# Values estimated by a neural network for known or invented materials

ML-r2SCAN+rVV10 run on NaMnSe2 (Fd-3m), neutral Se vacancy, Se-rich finished: energy of formation = 1.3 eV